{"compound": "TiVPtSb", "space_group": "F-43m", "method": "ML-r2SCAN", "mean atomic volume [A^3/atom]": 17}
{"compound": "Nb3Zn3Sc", "space_group": "C2/m, #12", "method": "ML-r2SCAN", "v_m [km s⁻¹]": 3.0}